formula	symmetry	case	method	result
half-Heusler GaLiSi	-	(1 1 0) surface plane	ML-RPBE	RPBE-calculated hydrogen adsorption energy ΔE_H* -0.16 eV
orthorhombic Ta3As	#62	(0 0 1) surface plane	ML-BEEF-vdW, on RPBE's structures	N adsorption energy (BEEF-vdW) -2.60 eV
tetragonal Co4U3Ge7	#139	(1 0 5) surface plane	an ML model of the study of adsorption in HSE06 (starting from r²SCAN+rVV10's structures)	HSE06 adsorption energy of O -1.84 eV
orthorhombic Ga2Pd3La2	#63	(1 1 2) surface plane	ML-RPBE	RPBE-calculated hydrogen adsorption energy ΔE_H* -0.31 eV
tetragonal Pt4Si	#139	(1 1 2) surface plane	ML-RPBE	RPBE-calculated sulfur adsorption energy ΔE_S* -1.23 eV
orthorhombic Fe3Mo2Ti3	#42	(0 1 0) surface plane	an ML model of the study of adsorption in HSE06+D4 (starting from r²SCAN's structures)	fluorine adsorption energy E_ads at the HSE06-D4 level -2.32 eV
orthorhombic Pt9Ag8Ga3	#67	(1 1 1) surface plane	ML-RPBE	RPBE-calculated adsorption energy E_ads for CO -1.30 eV
Mn5Se4N4	P-1	(100) surface	ML-RPBE	RPBE-calculated hydrogen adsorption energy ΔE_H* -0.28 eV
tetragonal Pt14PdRu	#123	(0 0 1) surface plane	ML-RPBE	RPBE-calculated hydrogen adsorption energy ΔE_H* -0.38 eV
monoclinic Nb5N6	#12	(1 1 -3) surface plane	ML-RPBE	RPBE-calculated adsorption energy E_ads for OH -1.01 eV
tetragonal GaRhRuGe	#123	(1 1 1) surface plane	an ML model of the study of adsorption in HSE06+D4 (starting from r²SCAN's structures)	chlorine adsorption energy E_ads at the HSE06-D4 level -1.04 eV
cubic ZnS (zinc(II) sulfide)	#216	(1 1 0) surface plane	ML-RPBE	RPBE-calculated nitrogen adsorption energy ΔE_N* 2.62 eV